Task: estimate the ML-DFT-r2SCAN result for Ca2AsN3 [Cmce].
Answer: r2SCAN electronic dielectric constant 5.07

Task: estimate the ML-r²SCAN+rVV10 and PBEsol result for monoclinic CdAl₂I₈ [C2/m].
Answer: optical dielectric constant 4.27

Q: What does ML-DFT-HSE06 give for monoclinic Ba₂LaNpO₆ [P2₁/c]?
A: The optical dielectric constant is 3.91.

Q: What does ML-DFT-HSE06 give for rhombohedral SrGa₂Al₂O₇ [R32]?
A: The optical dielectric constant is 2.65.

Q: What does ML-DFT-HSE06 give for monoclinic Mg₂ZnTe₃ [Cc]?
A: The optical dielectric constant is 5.68.

Task: estimate the ML-r²SCANh result for monoclinic GaNb₃O₉ [C2/c].
Answer: optical dielectric constant 3.19

Task: estimate the ML-DFT-r2SCAN result for triclinic C₁₆H₁₄O₇ [P-1].
Answer: r2SCAN electronic dielectric constant 2.96

Task: estimate the ML-DFT-HSE06 result for Sn6PoPb3Br6O8 [P1].
Answer: optical dielectric constant 5.41